Surrogate-model predictions

ferroelectric orthorhombic HfO2, Be atom occupying a Hf lattice site adjacent to a Mg atom occupying a Hf lattice site by ML-HSE06 → binding energy (positive if they attract) (between neutral defects) 1.94 eV